Output of a DFT surrogate for known or invented materials

Calculations on the SrLa₃Te₄ (011̄8) surface in R3̄m with ML-r²SCAN+rVV10 yield a work function of 2.76 eV.